Estimated by a model fitted to DFT

Q: What does surrogate r²SCAN+rVV10 give for TaB(010) on a CrO2(110) substrate?
A: The work of separation W_sep is 3.79 J/m^2.

Q: What does surrogate r²SCAN+rVV10 give for Cs2TeCl6(100) on a CdP2(100) substrate?
A: The work of separation W_sep is 0.27 J/m^2.

Task: estimate the surrogate r²SCAN+rVV10 result for PtSe2(0001) on a GeSb2Te4(0001) substrate (remark: this method failed a lab check: work of separation).
Answer: work of separation W_sep 0.31 J/m^2

Q: What does surrogate r²SCAN+rVV10 give for Cu(001) deposited on YPO4(100) (remark: this method failed a lab check: a work of adhesion's change between two substrates)?
A: The work of separation W_sep is 0.83 J/m^2.

Q: What does surrogate r²SCAN+rVV10 give for CoSi(111) on a K2S(111) substrate (remark: this method failed a lab check: work of separation)?
A: The work of separation W_sep is 0.6 J/m^2.

Q: What does surrogate r²SCAN+rVV10 give for HfN(100) on a LaScO3(100) substrate (remark: this method failed a lab check: work of separation)?
A: The work of separation W_sep is 2.04 J/m^2.

Q: What does surrogate r²SCAN+rVV10 give for Fddd TiSi2(010) on Im-3m Li(110)?
A: The work of separation W_sep is 1.81 J/m^2.

Task: estimate the surrogate r²SCAN+rVV10 result for Yb(100) on a Sc2Si2O7(110) substrate (remark: this method failed a lab check: work of separation).
Answer: work of separation W_sep 0.98 J/m^2

Q: What does surrogate r²SCAN+rVV10 give for Pd3Te2(010) on a LaRh(010) substrate?
A: The work of separation W_sep is 2.23 J/m^2.

Task: estimate the surrogate r²SCAN+rVV10 result for P63/mmc LiNbO2(0001) on R-3m Ba3Nb2O8(0001).
Answer: work of separation W_sep 1.49 J/m^2

Task: estimate the surrogate r²SCAN+rVV10 result for Pa-3 PdAs2(110) on Pnma NiSi(001).
Answer: work of separation W_sep 2.21 J/m^2

Q: What does surrogate r²SCAN+rVV10 give for HoTl(100) on a PbTe(100) substrate (remark: this method failed a lab check: work of separation)?
A: The work of separation W_sep is 1.84 J/m^2.

Task: estimate the surrogate r²SCAN+rVV10 result for Hf2Si(001) on an AgI(100) substrate (remark: this method failed a lab check: work of separation).
Answer: work of separation W_sep 2.15 J/m^2

Task: estimate the surrogate r²SCAN+rVV10 result for NbGa3(101) on a cubic C(111) substrate (remark: this method failed a lab check: work of separation).
Answer: work of separation W_sep 4.33 J/m^2

Q: What does surrogate r²SCAN+rVV10 give for ZrGe(001) on a TaSe3(001) substrate?
A: The work of separation W_sep is 1.09 J/m^2.

Q: What does surrogate r²SCAN+rVV10 give for Tm(10-11) on a HfN(100) substrate?
A: The work of separation W_sep is 2.49 J/m^2.